Machine-learning estimates, not calculations

W(110) [Pm-3n] on top of Ta5Si3(110) [I4/mcm] | surrogate r2SCAN+rVV10 | work of interfacial separation 6.06 J m⁻²
Pd5B2(100) [C2/c] on top of NaNO3(10-11) [R-3c] | surrogate r2SCAN+rVV10 (remark: this method failed a lab check: work of separation) | work of interfacial separation 0.63 J m⁻²
Pm-3m TbMg(110) on P4/nmm BiOF(001) | surrogate r2SCAN+rVV10 (remark: this method failed a lab check: work of separation) | work of interfacial separation 2.69 J m⁻²
Mo(100) [Im-3m] on top of WSe2(0001) [P6_3/mmc] | surrogate r2SCAN+rVV10 (remark: this method failed a lab check: work of separation) | work of interfacial separation 1.34 J m⁻²
In(101) [I4/mmm] on top of KI(110) [Fm-3m] | surrogate r2SCAN+rVV10 (remark: this method failed a lab check: work of separation) | work of interfacial separation 0.29 J m⁻²
P3121 IrGe4(10-11) on Pm-3m MgPd(100) | surrogate r2SCAN+rVV10 | work of interfacial separation 2.89 J m⁻²
Ba3SnO(100) [Pm-3m] on top of CoS2(100) [Pa-3] | surrogate r2SCAN+rVV10 | work of interfacial separation 2.05 J m⁻²
P63/mmc Os(0001) on P21/m TaSe3(001) | surrogate r2SCAN+rVV10 | work of interfacial separation 1.95 J m⁻²
Ta2B(001) [I4/mcm] on top of RuSe2(100) [Pa-3] | surrogate r2SCAN+rVV10 (remark: this method failed a lab check: work of separation) | work of interfacial separation 3.55 J m⁻²
HfSi2(001) [Cmcm] on top of LaCd(100) [Pm-3m] | surrogate r2SCAN+rVV10 | work of interfacial separation 2.41 J m⁻²
MgSiAs2(110) [I-42d] on top of CaO(100) [Fm-3m] | surrogate r2SCAN+rVV10 | work of interfacial separation 0.54 J m⁻²
LiTaO3(11−20)/Cu3Au(111) interface | surrogate r2SCAN+rVV10 (remark: this method failed a lab check: a work of adhesion's change between two substrates) | work of separation (WoS) 0.93 J m⁻²